Rough figures, taken from calculations and perturbed at random.

For a system consisting of an Al dopant on a Hf site neighboring a Si dopant on a Hf site (AlHf–SiHf) in monoclinic hafnium oxide (P21/c), the approximate HSE06 metastable (1-/2-) charge transition level below the CBM is 0.7 eV.
Approximate HSE06 | a W dopant on a Hf site neighboring the Zr vacancy (WHf–VZr) in monoclinic HZO (Pc, ordered alloy) (remark: a level of W_Hf–v_Zr may be missing) | metastable (1-/2-) charge transition level below the CBM | 3.49 eV
The metastable (0/1-) charge transition level below the CBM for interstitial O (O_i) in cubic yttrium oxide, according to approximate HSE06, is about 3.68 eV.
Approximate HSE06 puts the metastable (0/1-) charge transition level below the CBM for Si on In's site next to interstitial O in bixbyite In2O3 (Ia-3) at about 1.05 eV.
Property: metastable (3-/4-) charge transition level below the CBM; system: Ti on Hf's site next to a vacancy of Hf in HfO2 (Pca21) (remark: Ti_Hf–v_Hf(-4) may not be converged; Ti_Hf–v_Hf can rearrange into a lower defect); approximate HSE06 value: 4.76 eV.
With exchange and correlation described by approximate HSE06, the metastable (0/1-) charge transition level below the CBM for a F dopant on an O site neighboring a F dopant on an O site (FO–FO) in zircon-type hafnium silicate (remark: F_O–F_O(0) has rearranged away from the named sites; the host may rearrange around F_O–F_O(0)) is 0.75 eV.
Property: metastable (2+/1+) charge transition level below the CBM; system: a Ge dopant on an Al site neighboring an O dopant on a N site (GeAl–ON) in 2H-aluminum nitride; approximate HSE06 value: about 3.0 eV.
Entry for As on Ge's site next to Bi on Ge's site in diamond-cubic Ge (Fd-3m): approximate HSE06 metastable (2+/1+) charge transition level below the CBM = about -0.14 eV.
Result for a Hf dopant on a Ga site neighboring the Ga vacancy (HfGa–VGa) in β-gallium oxide (remark: Hf_Ga–v_Ga can rearrange into a lower defect), approximate HSE06 level, metastable (0/1-) charge transition level below the CBM: about 1.9 eV.
The metastable (1-/2-) charge transition level below the CBM that approximate HSE06 assigns to a Sc dopant on a Hf site neighboring a Sr dopant on a Hf site (ScHf–SrHf) in monoclinic hafnium oxide (remark: the host may rearrange around Sc_Hf–Sr_Hf(-1)) is about 3.50 eV.
The metastable (1-/2-) charge transition level below the CBM for a Li dopant on a Ga site neighboring a Li dopant on a Ga site (LiGa–LiGa) in hexagonal gallium nitride (remark: the host may rearrange around Li_Ga–Li_Ga(-1)), according to approximate HSE06, is about 1.8 eV.
For a N dopant on an O site neighboring a Sr dopant on a La site (NO–SrLa) in hexagonal lanthanum oxide (remark: the host may rearrange around N_O–Sr_La(0)), the approximate HSE06 metastable (0/1-) charge transition level below the CBM is about 3.1 eV.
